ML-DFT (r2SCAN) gives a (0 0 1)-oriented surface of MgSiO3 (C2/c) an E_vac − E_VBM of 7.05 eV.
ML-HSE06 + spin-orbit coupling gives the interface of GaAs1−xPx (x = 0.25) with In0.0625Al0.875Ga0.0625As grown on GaAs(001) (remark: this method failed a lab check) a valence band offset of the first layer with respect to the second layer of 0.40 eV.